ML-DFT (r2SCAN) gives orthorhombic YCo2Si6Ni8Ir3 in Imma a bulk modulus K of 220 GPa.
ML-DFT (r2SCAN) predicts that ZrMo2/InGaP2(110) has a γ_int of -0.25 J m⁻².
ML-DFT (r2SCAN) gives CaGeSiO5 in C2/c (remark: without LO-TO splitting) a highest-frequency Γ mode without LO–TO splitting of 991 cm⁻¹.
ML-r2SCAN+rVV10 with HSE06 band edges gives substitutional vanadium on the magnesium site in tetragonal ordered Mg0.5Zn0.5Te in I-42d (remark: further charges may be stable) an acceptor level (−/0) above E_v of 2.59 eV.